Surrogate-model predictions

compound & symmetry & case & theory & binding energy (positive if they attract) (Fermi level at the host's own trapped hole's level) [eV] \\
\hline
monoclinic HfO2 & P21/c & B on Hf's site next to interstitial Li & surrogate HSE06 hybrid DFT & 0.87 \\